# Approximate values from a learned model (not first-principles results)

Q: What does ML-DFT-r2SCAN give for LiSr$_{3}$NbO$_{6}$ [R-3c]?
A: The ν is 0.277.

Q: What does ML-r2SCAN+rVV10 give for C$_{5}$H$_{12}$CuIN$_{2}$S [P-1]?
A: The ν is 0.290.

Q: What does ML-DFT-r2SCAN give for CaRh$_{4}$Zn$_{8}$ [I4/mmm]?
A: The ν is 0.312.

Q: What does ML-DFT-r2SCAN give for MgSb$_{2}$F [I4/mmm]?
A: The ν is 0.388.

Task: estimate the ML-DFT-r2SCAN result for Pr$_{6}$Be$_{4}$Si$_{12}$Ni$_{5}$Pt$_{11}$ [P-3m1].
Answer: ν 0.317

Task: estimate the ML-DFT-r2SCAN result for SrMg$_{2}$ZnGa [I4mm].
Answer: ν 0.267

Q: What does ML-DFT-r2SCAN give for Ca$_{9}$Be$_{24}$V$_{2}$Zn$_{3}$ [R-3m]?
A: The ν is 0.181.

Q: What does ML-DFT-r2SCAN give for CaGeAs [P4/nmm]?
A: The ν is 0.285.

Task: estimate the ML-DFT-r2SCAN result for Ta$_{3}$SiGeMo$_{2}$O$_{3}$ [Pm-3m].
Answer: ν 0.315

Task: estimate the ML-DFT-r2SCAN result for AlGaNiPd [I4/mmm].
Answer: ν 0.366

Task: estimate the ML-DFT-r2SCAN result for TbZrTiZn3SnN2 [P3].
Answer: ν 0.274

Task: estimate the ML-r2SCAN+rVV10 result for Mg$_{4}$BeHg$_{3}$Te$_{8}$ [I-42d].
Answer: ν 0.339

Task: estimate the ML-r2SCAN+rVV10 result for S4Ir2O15 [P1].
Answer: ν 0.259

Task: estimate the ML-DFT-r2SCAN result for Pd$_{2}$PtGe$_{3}$ [Pnma].
Answer: ν 0.323

Task: estimate the ML-DFT-r2SCAN result for LaRe$_{4}$Ga$_{2}$Sc [R-3m].
Answer: ν 0.334

Task: estimate the ML-DFT-r2SCAN result for DyTc$_{3}$ [Fm-3m].
Answer: ν 0.386